Estimates, from a fitted model

# ML-estimated thermal conductivity λ [W/(m K)]; ML-estimated incompressibility [GPa]
Tl2TaCsS4 | 0.487 18.5
InCsO2 (#225) | 2.50 71
In0.55Ga0.45Sb | 7.1 52
Ga1.85Cu0.1Se2.9 | 2.27 44.9
PtLi2O2 | 5.6 98
Ca2Li3H5S5 | 2.80 28.1
Nb0.64W0.36 | 79 220
La0.4Gd0.6 | 6.9 31.6
BiAgRb2Br6 | 0.366 23.4
Ba2P1.5As0.5O7 | 1.60 62
AlTaFe2 | 19.2 207
GaMo2.03Ti0.97 | 20.3 194
GdCoO3 | 5.6 177
AlTe (aluminum monotelluride) | 7.9 27.9
ZrRhC | 12.2 225
BaSe4Cl2 | 0.64 19.7
Lu2Sr2Ba2B4O13 | 2.00 90
V2Ca3Si3F12 | 1.83 67
Fe8Cd6As15 | 2.29 90
ZnNa5Br7 | 0.76 17.7
Cs3La2I6Cl2.8F0.2 | 0.438 14.3
Ca0.6Ba0.4F2 | 3.19 67
Cu1.84Tm0.16O | 1.78 110
Cu3S3.78NbSe0.22 | 3.43 43.7